Estimated by a model fitted to DFT

With ML-HSE06, we obtain for the complex formed by sodium incorporated on the hafnium sublattice and tungsten incorporated on the hafnium sublattice in m-hafnium oxide a binding energy of the complex (E_F at the CBM, positive = bound) of -0.9 eV.
Calculations on Mo on Ga's site next to interstitial Ga in wurtzite GaN (P63mc) with surrogate HSE06 yield a binding energy of the complex ((Mo_Ga–Gaᵢ)⁺⁵ formed from Mo_Ga⁺² + Gaᵢ⁺³, positive = bound) of -1.99 eV.